# Machine-learning estimates for known or invented materials (not first-principles results)

formula	space group	method	hole mass [m_0]
C14H14N2S3	P-1, No. 2	ML-r²SCAN+rVV10	6.7